Estimated by a model fitted to DFT

At the ML-predicted HSE06 level, the Sr_Al-Zr_Al complex in α-Al2O3 (remark: shallow levels aren't counted) shows a position of the +1/0 level above the VBM of 0.81 eV.

At the estimated HSE06 level, an interstitial F atom paired with an extra Cl atom between lattice sites at nearest-neighbour distance in 4H-SiC shows a binding energy (positive if they attract) (Cl_i(+1) + F_i(-1) → Cl_i–F_i(0)) of 1.23 eV.

At the ML-estimated HSE06 level, W at a site normally held by Hf paired with the Zr-on-Hf substitution at nearest-neighbour distance in polar orthorhombic HfO2 shows an energy released by the reaction W_Hf(0) + Zr_Hf(0) → W_Hf–Zr_Hf(0) of 0 eV.